According to ML-r2SCAN, the (001) Bi₂FeHf₂Ni surface in I-42d, No. 122 has a surface energy of 1.65 J/m2.